Predictions of a model fitted to DFT for materials that may not exist.

| Compound | Theory | Remark | Work of separation [J m⁻²] |
|---|---|---|---|
| CrO₂(100) [P4₂/mnm]/WSi₂(001) [I4/mmm] interface, coincidence cell 3 | ML-r2SCAN+rVV10 | this method failed a lab check | 3.31 |